| crystal | symmetry | system | theory | remark | result |
|---|---|---|---|---|---|
| Sn$_2$ZnCdAs$_4$ | I$\bar{4}$, no. 82 | $\mathrm{Va_{As}}$ | ML-DD-RSH-CAM | further charges may be stable | charge-state transition level (0/-1) referenced to the VBM 0.4 eV |
| Mg2Ni2In3 | P1 | (11-3) surface | ML-r2SCAN | - | γ$_{surf}$ 0.9 J/m^2 |
| V(110) on C(111) (diamond structure) | - | - | ML-r2SCAN+rVV10 with HSE06 band edges | - | n-type barrier height 4.0 eV |
| amorphous SiO$_2$/HfO$_2$ with a mixed-oxide dipole layer (75% Sr, 25% Al) | - | - | ML-r2SCAN | a learned potential made the glass; this method failed a lab check; the HfO2 is largely crystalline | threshold-voltage change (ΔV$_{TH}$) -0.89 V |
| AlNbZrC | P3m1, no. 156 | - | ML-r2SCAN | - | resistivity ρ at 300 K 25 μΩ·cm |
| amorphous As$_{31}$Se$_{61}$Si$_8$ | - | - | ML-r2SCAN+D3 | a learned potential made the glass | formation energy per atom -0.1 eV/atom |
| cubic SrZrO$_3$(110) on Ge$_2$Sb$_2$Te$_5$(0001) | - | - | ML-r2SCAN+rVV10 | this method failed a lab check | W$_{sep}$ 0.4 J/m^2 |
| Fe$_{12}$KSb$_6$ | P$\bar{3}$1m, no. 162 | pair of K_Sb and Sb_K antisite defects, charge: 0 | ML-r2SCAN | - | formation energy of a close antisite pair 2.4 eV |
| NaCs$_4$F$_5$ | C2/m, no. 12 | - | ML-HSE06 | - | predicted electronic band gap 7.3 eV |
| W$_3$IrNiO$_{12}$ (100) surface | P2$_1$3, no. 198 | - | ML-RPBE | - | E$_{ad}$ of H using RPBE -1.1 eV |
| AgIn2AsTe2 | I-4m2 | (116) surface, from the bulk band edges | ML-HSE06 | - | IP 5.3 eV |
| a-Ba$_{0.8}$B$_{0.2}$O$_{1.1}$/GaAs interface | - | - | ML-r2SCAN with hybrid band edges | a learned potential made the glass; this method failed a lab check | conduction band offset ΔE$_c$ (positive if lower in the semiconductor) 1.3 eV |
| Cu$_2$GdKF$_8$ | I422, no. 97 | - | ML-r2SCAN | - | predicted electronic band gap 2.2 eV |
| Ba$_2$TeS$_4$ | P2$_1$/m, no. 11 | - | ML-r2SCAN and r2SCAN+rVV10 | - | ε$_s$ 13 |
| stannic oxide (001) surface | P4$_2$/mnm, no. 136 | - | an ML model of the study of adsorption in HSE06 (starting from r2SCAN's structures) | - | E$_{ads}$ of CH$_3$ (HSE06) 0.4 eV |
| YRe2 | R-3m | (01-15) surface | ML-r2SCAN | - | γ$_{surf}$ 2.4 J/m^2 |
| AuCuGa$_{10}$Se$_8$S$_8$ | P6$_3$/m, no. 176 | - | ML-r2SCAN+rVV10 | - | electron band mass 0.26 m_e |
| Zr3Ni on amorphous Al2O3 | - | - | ML-r2SCAN | a learned potential made the glass; this method failed a lab check | Φ$_m$,eff 3.7 eV |
| Pd$_4$Mn$_2$Ti$_6$Hf$_3$O$_9$ | Pm, no. 6 | - | ML-r2SCAN | - | compression modulus 168 GPa |
| Cd$_4$Te$_3$W$_3$Au$_2$O$_{22}$ | Cm, no. 8 | - | ML-r2SCAN+U+rVV10 | - | ΔE$_f$ -1.5 eV/atom |
| Fe6Ga2Al | C2/m | neutral Fe vacancy, Fe-rich | ML-r2SCAN | - | formation energy E$_f$ 1.1 eV |
| Sb(0001) on Al-ended Nb2AlC(0001) (211 MAX structure) | - | - | ML-r2SCAN+rVV10 | this method failed a lab check | W$_{sep}$ 1.1 J/m^2 |
| Br in hcp Co at 800 K | - | - | ML-r2SCAN | - | ΔG$_{seg}$ at grain boundaries -1.1 eV |
| PdTa$_2$ | P4$_2$/mnm, no. 136 | - | ML-r2SCAN, quasi-harmonic to first order | - | average linear CTE at 300 K (r2SCAN) 7 ppm/K |
| amorphous Si$_{0.61}$Al$_{0.31}$Y$_{0.08}$O$_x$N$_y$ (N/(N+O) = 0.16) | - | - | ML-r2SCAN | a learned potential made the glass | formation energy per atom -2.7 eV/atom |
| ZnLu$_2$BaO$_5$ (001) surface | I4/mcm, no. 140 | - | ML-RPBE | - | E$_{ad}$ of S using RPBE -0.4 eV |
| Ga$_8$Pt$_2$Mn$_3$ | Cmmm, no. 65 | - | ML-r2SCAN | - | predicted electronic band gap 0.0 eV |
| CaMn3O6 | Cmc21 | - | ML-r2SCAN+U | - | G-modulus 58 GPa |
| amorphous Y$_{0.72}$Si$_{0.28}$O$_{1.64}$ | - | - | ML-r2SCAN with HSE06's shift | a learned potential made the glass; this method failed a lab check | predicted Tauc gap 5.8 eV |
| Au$_2$GdTe$_3$ | C2/m, no. 12 | - | ML-r2SCAN+rVV10 | - | ΔE$_f$ -0.6 eV/atom |
| a-Hf$_{0.6}$Ti$_{0.4}$O$_{1.45}$N$_{0.36}$/InP interface | - | - | ML-r2SCAN with hybrid band edges | a learned potential made the glass; this method failed a lab check | conduction band offset ΔE$_c$ (positive if lower in the semiconductor) 1.5 eV |
| GaSb/In$_{0.5}$Al$_{0.5}$As interface grown on In$_{0.125}$Al$_{0.875}$Sb(001) | - | - | ML-HSE06 + spin-orbit coupling | this method failed a lab check | valence band offset ΔE$_v$ (positive if lower in the second layer) 0.6 eV |